These calculated values have been blurred a little, so none is exact

Formula & Symmetry & Case & Method & Remark & Result \\
\hline
h-BN & P63/mmc & substitutional B on the N site next to a single Be atom replacing B & approximate HSE06 & - & defect-pair binding energy for B_N(-1) + Be_B(-1) → B_N–Be_B(-2) -1.04 eV \\
zinc-blende SiGe & F-43m & As on the Si site next to a F interstitial, an ordered alloy & approximate HSE06 & F_i can rearrange into a lower defect & binding energy (Fermi level at the conduction band's bottom) 0.37 eV \\
ZrO2 & - & Ag interstitial [+1], monoclinic & approximate r2SCAN & - & migration barrier (in all three dimensions) 2.3 eV \\
TiN & Fm-3m & Pt_Ti–V_Ti pair, rock-salt & approximate r2SCAN & - & migration barrier (in all three dimensions) 3.36 eV \\